| Compound | Method | Remark | Work of separation (WoS) [J m⁻²] |
|---|---|---|---|
| Cmcm InVO4(010) on I-42d CuBS2(103) | ML-r2SCAN+rVV10 | this method failed a lab check | 0.93 |
| NaCl (100)/InGaZnO4 (11-20) junction | ML-r2SCAN+rVV10 | this method failed a lab check | 0.58 |
| Ti3AlC (100)/CaS (100) junction | ML-r2SCAN+rVV10 | this method failed a lab check | 1.13 |
| BeO (10-10)/MoSe2 (0001) junction | ML-r2SCAN+rVV10 | this method failed a lab check | 0.37 |
| SrSi6N8 (010)/MoSe2 (0001) junction | ML-r2SCAN+rVV10 | this method failed a lab check | 0.29 |
| Ba2TiO4 (10-1)/SiC (110) (F-43m) junction | ML-r2SCAN+rVV10 | this method failed a lab check | 1.97 |
| I-42d AgInSe2(101) on P42/mnm MgF2(100) | ML-r2SCAN+rVV10 | this method failed a lab check | 0.30 |
| InN (11-20)/NaTlO2 (10-14) junction | ML-r2SCAN+rVV10 | this method failed a lab check | 1.33 |
| P-6m2 MoP(0001) on Fddd Sc2S3(001) | ML-r2SCAN+rVV10 | this method failed a lab check | 2.05 |
| CaPdF6 (01-12)/Mg2Ge (111) junction | ML-r2SCAN+rVV10 | this method failed a lab check | 3.46 |
| Ti2AlC (0001)/SrAgP (10-10) junction | ML-r2SCAN+rVV10 | this method failed a lab check | 2.46 |
| Fm-3m LuS(100) on I41/amd TiO2(112) | ML-r2SCAN+rVV10 | this method failed a lab check | 1.86 |
| cubic C (100)/Bi2Se3 (0001) junction | ML-r2SCAN+rVV10 | this method failed a lab check | 0.62 |
| ThSe (100)/TiAl (001) junction, lattice match 3 | ML-r2SCAN+rVV10 | this method failed a lab check | 2.38 |
| Pm-3m RuAl(111) on P63/mmc PdTe(0001), fit 2 | ML-r2SCAN+rVV10 | this method failed a lab check | 3.21 |
| Ti2O3 (0001)/BaZnO2 (10-10) junction | ML-r2SCAN+rVV10 | this method failed a lab check | 2.53 |